Machine-learning estimates, not calculations

crystal & space group & case & functional & remark & result \\
\hline
m-hafnium oxide & - & In-La pair (InHf–LaHf) & surrogate hybrid DFT (HSE06) & shallow levels aren't counted & ε(+/0) − E$_v$ 0.35 eV \\
4H-SiC & P63mc & Ga on C's site next to Mo on C's site & ML-estimated hybrid DFT (HSE06) & shallow levels aren't counted & ε(0/−) − E$_v$ 2.58 eV \\
wurtzite GaN & P63mc & Ba on Ga's site next to Se on N's site & ML-estimated hybrid DFT (HSE06) & - & complex binding energy (neutral pair from neutral constituents, isolated defects minus complex) 2.73 eV \\
corundum (alumina) & - & Nb-vacancy pair (NbAl–VO) & estimated hybrid DFT (HSE06) & - & complex binding energy (E$_F$ at the VBM, isolated defects minus complex) -1.55 eV \\